1. amorphous Ge45Sb21Se34: ML-r²SCAN+rVV10 (remark: a learned potential made the glass) density 5.18 g/cc
2. amorphous Ge38Sb9Se53: ML-r²SCAN+rVV10 (remark: a learned potential made the glass) density 4.81 g/cc
3. amorphous Hf83Zn13Sc4 oxide: ML-r²SCAN+rVV10 (remark: a learned potential made the glass) density 9.01 g/cc
4. amorphous Si0.67Ba0.23Mg0.1O1.017N0.436: ML-r²SCAN+rVV10 (remark: a learned potential made the glass) density 3.54 g/cc